Task: estimate the ML model of a learned potential result for amorphous P38Si17Te28Se17.
Answer: density 3.9 g/cm^3

Q: What does an ML model of a learned potential give for glassy Ti0.52Si0.48OxNy (N/(N+O) = 0.34)?
A: The density is 3.5 g/cm^3.

Task: estimate the ML model of a learned potential result for amorphous Ge37As28S35.
Answer: density 3.9 g/cm^3

Q: What does an ML model of a learned potential give for glassy Se83As9Sb8?
A: The density is 4.4 g/cm^3.

Task: estimate the ML model of a learned potential result for glassy Si0.63Al0.37OxNy (N/(N+O) = 0.17).
Answer: density 2.6 g/cm^3

Task: estimate the ML model of a learned potential result for glassy SrO-SiO2 (42 mol% SiO2, balance SrO).
Answer: density 3.8 g/cm^3

Q: What does an ML model of a learned potential give for amorphous Ge31Sb5Se64?
A: The density is 4.2 g/cm^3.

Task: estimate the ML model of a learned potential result for glassy Ta2O5/Y2O3-doped SiO2 (7.1 mol% Ta2O5 and 2.7 mol% Y2O3).
Answer: density 3.0 g/cm^3

Task: estimate the ML model of a learned potential result for glassy Si0.72La0.28OxNy (N/(N+O) = 0.32).
Answer: density 3.9 g/cm^3

Q: What does an ML model of a learned potential give for glassy Al2O3-MgO (29.1 mol% MgO, balance Al2O3)?
A: The density is 2.9 g/cm^3.

Task: estimate the ML model of a learned potential result for glassy Si0.96Y0.04OxNy (N/(N+O) = 0.07).
Answer: density 2.4 g/cm^3

Task: estimate the ML model of a learned potential result for glassy Se38S37As25.
Answer: density 3.4 g/cm^3

Task: estimate the ML model of a learned potential result for glassy Sb54Te46.
Answer: density 6.1 g/cm^3

Task: estimate the ML model of a learned potential result for glassy Te71Sb12Se11Si6.
Answer: density 5.5 g/cm^3

Task: estimate the ML model of a learned potential result for glassy S24Ge23As21Si17Se15.
Answer: density 3.4 g/cm^3

Task: estimate the ML model of a learned potential result for glassy As37Te31Sb23Si9.
Answer: density 5.3 g/cm^3

Task: estimate the ML model of a learned potential result for glassy Y2O3-doped SiO2 (7.5 mol% Y2O3).
Answer: density 2.5 g/cm^3

Q: What does an ML model of a learned potential give for glassy Al2O3-SiO2-La2O3 (38.3 mol% Al2O3 and 18 mol% La2O3, balance SiO2)?
A: The density is 3.7 g/cm^3.

Q: What does an ML model of a learned potential give for amorphous Si60Y28Sr12 oxynitride with 9% N?
A: The density is 3.5 g/cm^3.

Task: estimate the ML model of a learned potential result for amorphous Ge34As3Te63.
Answer: density 5.3 g/cm^3

Task: estimate the ML model of a learned potential result for amorphous Sb30Se70.
Answer: density 5.1 g/cm^3

Task: estimate the ML model of a learned potential result for amorphous La61As39 oxynitride with 36% N.
Answer: density 5.5 g/cm^3

Task: estimate the ML model of a learned potential result for glassy Si0.56Al0.28Ta0.16OxNy (N/(N+O) = 0.26).
Answer: density 3.6 g/cm^3

Q: What does an ML model of a learned potential give for glassy Sb72Si15Ga13?
A: The density is 5.3 g/cm^3.